# Predictions of a model fitted to DFT for materials that may not exist (not simulated directly)

When the rubidium silver iodide RbAg₅I₆ [C2/m] is calculated with ML-r2SCAN, the valence-band separation E_v1 − E_v2 is 0.01 eV.